Pt [Fm-3m], dilute Ag dopant by ML-DFT (r2SCAN) -> heat of solution from its element 0.1 eV
MgInPS [R3m], V_Mg center, growth conditions most conducive to defect formation by ML-r²SCAN+rVV10 with HSE06 band edges (remark: further charges may be stable) -> formation energy with Fermi level in mid gap 2.3 eV
Mg14BeZn8Hg14Se37 [C222] by ML-r²SCAN+rVV10 -> electron effective mass 0.14 m_e
interface of La0.5Y0.5Sc0.75Lu0.25O3 with SrSnO3, (001) orientation, at the in-plane lattice constant of SrTiO3 by an ML model of a dielectric-dependent hybrid + SOC (remark: this method failed a lab check) -> electron barrier from the first layer into the second -2.7 eV